Q: What does ML-r²SCAN give for a neutral Pt vacancy in Pt5SnSi (P4/mmm) (Pt-rich)?
A: The formation energy is 0.91 eV.

Q: What does ML-r²SCAN give for a (101̄0) slab of CaGe₃O₁₃Y₄ (P6₃, hexagonal)?
A: The surface energy is 1.24 J/m².

Q: What does ML-r²SCAN give for CHf₄In₂Si (P3̄m1, trigonal)?
A: The plasma frequency is 3.88 eV.

Q: What does an ML model of the study of adsorption in HSE06 (starting from r2SCAN's structures) give for a (100) slab of AuYb (Pnma, orthorhombic)?
A: The adsorption energy of N by HSE06 is -0.21 eV.